1. Ir2P(110) (Fm-3m) covered by PbF2(111) (Fm-3m): ML-r²SCAN+rVV10 (remark: this method failed a lab check) work of separation 0.94 J/m²